Neural-network predictions for known or invented materials:

Within ML-r2SCAN+rVV10 with HSE06 band edges, the interface between RuAl(110) and 4H-type SiC(10−10) is found to have a φ_Bn of 1.75 eV.
Within ML-r2SCAN+rVV10 with HSE06 band edges, the interface between Pt(001) and KCl(001) is found to have a φ_Bn of 3.32 eV.
Within ML-r2SCAN+rVV10 with HSE06 band edges, Pb(111) on YAlO3(100) (orthorhombic perovskite structure) is found to have a φ_Bn of 3.14 eV.
Within ML-r2SCAN+rVV10 with HSE06 band edges, the interface between RuAl(110) and Hf-terminated SrHfO3(010) is found to have a φ_Bn of 2.53 eV.